Estimates for ideal, clean interfaces

ML-predicted r2SCAN+rVV10 predicts that Ir2P(100) on top of Ni3P(100) has an ideal work of separation of 4.42 J m-2.

ML-predicted r2SCAN+rVV10 gives BaMoO4(101) on top of RbLuO2(0001) an ideal work of separation of 0.48 J m-2.